Q: What does ML-r²SCAN+rVV10 give for the lithium barium indium telluride LiBaInTe₂ (R3m, no. 160)?
A: The hole effective mass is 0.60 m_0.

Q: What does ML-r²SCAN+rVV10 with HSE06 band edges give for Cd vacancy in Cd4SeTe3 (Pmn21) (in the growth that favours it most) (remark: further charges may be stable)?
A: The formation energy with the Fermi level at midgap is 1.34 eV.

Task: estimate the ML-r²SCAN result for the Sb–Ga₂AsSb(001) interface.
Answer: areal energy density of the interface 0.53 J m⁻²

Q: What does ML-r²SCAN+U give for Na₂CrReMoO₈ (P6₃/m, no. 176)?
A: The enthalpy of formation is -2.04 eV per atom.